ML estimates for known or invented materials (not calculations)

With an ML model of a learned potential, we obtain for amorphous Ga14Se86 a density of 4.25 g/cm3.
With an ML model of the study of adsorption in HSE06 (starting from r2SCAN's structures), we obtain for the (112̄1) surface plane of trigonal Ni₃Pt₁₃ [P3₁12] a ΔE_N* (HSE06) of 0.22 eV.
With ML-DFT (r2SCAN), we obtain for crystalline W₃TiN₄ on HfO₂ (remark: a learned potential made the glass; this method failed a lab check) an effective gate work function φ_m,eff of 4.21 eV.
With ML-DFT (r2SCAN), we obtain for hexagonal N₁₁W₆Y₆ [P6₃/mcm] a bulk elastic modulus of 239 GPa.
Calculations on Sr3Cr2SnSe9 [C2] with ML-hybrid DFT (HSE06) yield a predicted band-gap energy of 0.05 eV.
Calculations on the GaAs (001)/V₅Si₃ interface with ML-r2SCAN with HSE06 band edges (remark: this method failed a lab check) yield a Schottky barrier to the conduction band of 0.63 eV.
With ML-DFT (r2SCAN), we obtain for tetragonal AsCuOSc [P4/nmm] a heat of formation of -1.76 eV per atom.
Calculations on orthorhombic La₃OP₂ [Pnma] with ML-DFT (r2SCAN) yield a predicted band-gap energy of 0.00 eV.
Calculations on trigonal Al₃Cr₈Te₁₈V [P3̄1m] with ML-DFT (r2SCAN) yield a modulus of elasticity in shear of 27.3 GPa.
With ML-DFT (r2SCAN), we obtain for the (101) surface plane of L10 platinum manganese a r²SCAN adsorption energy of H of -0.56 eV.
With an ML model of the study of adsorption in HSE06 (starting from r2SCAN's structures), we obtain for the (110) surface plane of monoclinic AlGa₂O₆V [C2/c] a ΔE_O* (HSE06) of 1.26 eV.
With ML-DFT (r2SCAN), we obtain for orthorhombic Mg₃N₂₈Si₁₆Y₂Zr₂ [Cmm2] a heat of formation of -1.36 eV per atom.
Calculations on Ca2Mg4Si3Bi [Pmna] with ML-DFT (r2SCAN) yield a plasma frequency ω_p of 3.07 eV.
Calculations on CuMnInSe3 [C2221] (at 300 K) with ML-DFT (r2SCAN) yield a phonon thermal conductivity of the isotopically pure crystal of 4.4 W/m·K.
With ML-r2SCAN+D4, we obtain for rhombohedral As₅Sn₃ [R3̄m] a heat of formation of 0.00 eV per atom.
Calculations on the (0001) surface plane of hexagonal InMo₂N [P6₃/mmc] with an ML model of the study of adsorption in HSE06 (starting from r2SCAN's structures) yield a CO adsorption energy (HSE06) of -1.95 eV.
Calculations on the InSe monolayer/ZrN (100) interface with ML-r2SCAN+rVV10 with HSE06 band edges (remark: this method failed a lab check) yield a Schottky barrier to the conduction band of 0.26 eV.
Calculations on In on Si's site in Ba4SiN4 [C2/c] with an ML model of the study of a defect (r2SCAN, against HSE06's band edges) (remark: further charges may be stable) yield a formation energy of the defect with the Fermi level at mid-gap, under growth conditions that favour it of 1.30 eV.
Calculations on amorphous Sb29Te71 with ML-r2SCAN+D3 (remark: a learned potential made the glass) yield a ΔE_f of 0.02 eV per atom.
Calculations on trigonal C₄Co₃N₉Ti₈ [P3m1] with ML-DFT (r2SCAN) yield a predicted band-gap energy of 0.00 eV.
Calculations on K0.5Na0.5NbO3/Na0.5Ag0.5TaO3 on LaAl0.75Ga0.25O3(001) with an ML model of a dielectric-dependent hybrid + spin-orbit coupling (remark: this method failed a lab check) yield a band offset CBM(Na₀.₅Ag₀.₅TaO₃) − CBM(K₀.₅Na₀.₅NbO₃) of 0.84 eV.
With ML-hybrid DFT (HSE06), we obtain for triclinic Ba₃HfO₁₄SSm₄ [P1̄] an electronic contribution to the dielectric constant of 3.75.
Calculations on melt-quenched amorphous Ge₂₇Se₂₇Te₄₆ with ML-r2SCAN with HSE06's shift (remark: a learned potential made the glass; this method failed a lab check) yield a predicted Tauc gap of 0.83 eV.
With ML-r2SCAN+rVV10, we obtain for monoclinic Ag₄AlS₈Sc₃ [C2/m] an effective mass (holes) of 0.70 m0.
Calculations on largely disordered AuY on HfO₂, with 2 interfacial O atoms per nm² with ML-DFT (r2SCAN) (remark: a learned potential made the glass; this method failed a lab check) yield an effective gate work function φ_m,eff of 3.48 eV.
With ML-r2SCAN+rVV10, we obtain for Lu2Y2C3 [C2] a bulk elastic modulus of 86 GPa.
Calculations on Zr3TiSi2Ge2O16 [P-1] with ML-hybrid DFT (HSE06) (remark: without LO-TO splitting) yield a highest-frequency Γ mode without LO–TO splitting of 984 cm^-1.
With ML-DFT (PBEsol), we obtain for tetragonal Hg₅Pd₃Te [P4̄m2] a predicted band-gap energy of 0.00 eV.
Calculations on cubic NiRhSc₂ [Fm3̄m] with ML-DFT (r2SCAN) yield a plasma frequency ω_p of 5.76 eV.
With ML-hybrid DFT (HSE06), we obtain for TiV(PO4)3 [R3c] a predicted band-gap energy of 2.70 eV.
With ML-r2SCAN with HSE06's shift, we obtain for melt-quenched amorphous W₀.₆₅Si₀.₃₅O₂.₆₅ (remark: a learned potential made the glass; this method failed a lab check) a predicted Tauc gap of 4.17 eV.
With ML-r2SCAN+rVV10, we obtain for monoclinic ordered Cs₁.₅K₁.₅AuO₂ [Pc] an effective mass (holes) of 10.8 m0.